Learned estimates of DFT results for possibly hypothetical materials (not first-principles results):

With ML-RPBE, we obtain for the (10-14) surface of O5Y8 (R-3m) a RPBE adsorption energy of N of -3.3 eV. Calculations on Ge2Mo3O24Sn4W3 (Pnma) with ML-r2SCAN yield a bulk elastic modulus of 33 GPa. Calculations on GeO6Pa2 (Cc) with ML-r2SCAN+rVV10 yield a bulk elastic modulus of 95 GPa. Calculations on BiIr2O6Pd (Cmmm) with ML-r2SCAN yield a modulus of elasticity in shear of 70 GPa.